Estimated by a model fitted to DFT

At the ML-estimated r2SCAN+rVV10 level, bcc Cr(110) on top of tetragonal MgF2(110) (remark: this method failed a lab check: work of separation) shows an interface separation energy of 0.78 J/m2.